Machine-learning estimates, not calculations

compound; symmetry; case; theory; remark; result
polar orthorhombic HfO₂; Pca2₁; diffusion of interstitial N, 3+ charge state; estimated DFT-r2SCAN; -; migration barrier 0.9 eV
4H-SiC; P63mc; Pt on Si's site next to Sn on Si's site; ML-DFT-HSE06; shallow levels aren't counted; E(+/0) - E_VBM 0.36 eV
c-Si; -; Be–S complex (Beᵢ–S_Si); estimated DFT-HSE06; -; binding energy of the complex (energy released on pairing) for S_Si⁺ + Beᵢ⁰ ⇌ (S_Si-Beᵢ)⁺ 1.04 eV
Al2O3; R-3c; P migration by the interstitial mechanism, corundum, charge +3; estimated DFT-r2SCAN; -; migration barrier 2.78 eV